Estimates, from a fitted model

For each compound: ML-estimated highest phonon frequency [cm⁻¹]; ML-estimated bulk modulus [GPa]
GaN0.95As0.05 is 690 189
WCd5Se6 is 240 45.4
Cu3TeO3Br is 600 45.0
PrBO3 is 1300 120
Li2Mn(SeO4)2 is 930 49.5
Ni3SO6 is 1100 117
KNa2InF6 (potassium sodium indium fluoride) is 550 37.7
AgSeO4 is 870 38.3
VFeO3.76Se0.24 is 860 112
NaTa(GeS3)3 is 480 23.1
Gd3In5O12 is 650 158
Rb2FeGe3Ir4S14 is 440 39.3
MgZr5Sb3 (magnesium zirconium antimonide) is 310 104
BePO3 is 1200 68
SrSi6Sn2Au4 is 350 97
YMg2NbO6 (Fm-3m) is 790 151